Machine-learning estimates for materials that may not exist (not simulated directly).

[ML-HSE06+SOC] ZnxCd1−xSe (x = 0.6875)/gallium phosphide heterojunction, pseudomorphic on In0.0625Al0.9375P(001): estimated energy gap of Zn0.6875Cd0.3125Se = 1.89 eV
[ML-DFT-r2SCAN] CoMgRh (space group No. 129): spin polarization of the current = 52 %
[ML-DFT-HSE06] O10Sr4Tc3 (space group No. 14): estimated smallest valence-to-conduction band separation at the same k-point = 2.77 eV
[ML-DFT-r2SCAN] Nb6PdPt (space group No. 200): Re εr at 633 nm wavelength = -8.4